Estimates for ideal, clean interfaces

formula; method; interface separation energy [J/m^2]
P42/n Hf3Ge(110) on Pm-3m NbIr3(110); ML-r²SCAN+rVV10; 6.4